Surrogate-model predictions

formula; space group; system; functional; remark; result
ferroelectric orthorhombic hafnium dioxide; -; Mn_i–Sr_Hf center; surrogate HSE06; shallow levels aren't counted; charge-state transition level (+3/+2) referenced to the VBM 1.11 eV
HfZrO4 (hafnium zirconate); Pc; Na_Hf–Al_Zr center, an ordered alloy; ML-estimated HSE06; -; E_bind (positive = bound) for Al_Zr^{0} + Na_Hf^{0} ⇌ (Al_Zr-Na_Hf)^{0} 1.36 eV
wurtzite gallium mononitride; -; V_N–F_N center; ML-HSE06; -; E_bind (positive = bound) for EF at midgap -0.69 eV
alpha-quartz silicon(IV) oxide; -; S_O–Na_Si center; surrogate HSE06; -; E_bind (positive = bound) for Na_Si^{-1} + S_O^{0} ⇌ (Na_Si-S_O)^{-1} 4.19 eV